Estimates from a network trained on simulations

Ta3Y8NSe4 in P2_1/m
functional: ML-DFT (r2SCAN)
plasma frequency ωp: 1.86 eV

rhombohedral NiS(10-11) on a tetragonal AgGaS2(110) substrate
functional: ML-r2SCAN+rVV10 with HSE06 band edges
remark: this method failed a lab check
φBn: 1.12 eV

AuScGe in P6_3mc
functional: ML-DFT (r2SCAN)
B0: 111 GPa

Sb2(SO3)2(SO4) in C2/c
functional: ML-HSEsol
estimated Eg: 5.08 eV

PdGa5/ZnO(000-1) interface
functional: ML-DFT (r2SCAN)
interface energy per unit area: 0.46 J m⁻²

ZrO2–crystalline MoZrC2 interface, with 7 O/nm² at the interface
functional: ML-DFT (r2SCAN)
remark: a learned potential made the glass; this method failed a lab check
effective work function (EWF): 3.99 eV

rhombohedral MgAl2Se4(0001)/cubic CsPbF3(100) heterojunction
functional: ML-r2SCAN+rVV10 with HSE06 band edges
valence band offset of MgAl2Se4 with respect to CsPbF3: -0.64 eV

ReO3/β-Ga2O3(-201) interface
functional: ML-r2SCAN with HSE06 band edges
remark: this method failed a lab check
φBn: 1.91 eV

amorphous tin hafnium oxide (Sn0.53Hf0.47O2)
functional: ML-DFT (r2SCAN)
remark: a learned potential made the glass
static dielectric constant: 16.3

GdB2/F-terminated diamond(111) interface
functional: ML-r2SCAN with HSE06 band edges
remark: this method failed a lab check; 4f levels left out
φBn: 0.72 eV

PdIrLaSi2 in P-31c
functional: ML-DFT (r2SCAN)
shear modulus G: 66 GPa

C11H22INO2 in P21
functional: ML-r2SCAN+rVV10
CBM effective mass: 4.4 m_e

a-InZnHfSnOx (In:Zn:Hf:Sn = 74:16:7:3)
functional: ML-r2SCAN+rVV10
remark: a learned potential made the glass
mass density (ρ): 6.96 g/cm³

LuGaO3 in R-3c
functional: ML-r2SCAN, quasi-harmonic to first order
r2SCAN-calculated average linear thermal expansivity at T = 300 K: 7.5 10⁻⁶/K

Zn3Ir in Pm-3m, (1 1 1)-oriented surface
functional: ML-DFT-PBEsol
work function: 4.84 eV

ZrPdO4 in I4_1md, (2 1 3)-oriented surface
functional: ML-DFT (r2SCAN)
ionisation energy: 6.68 eV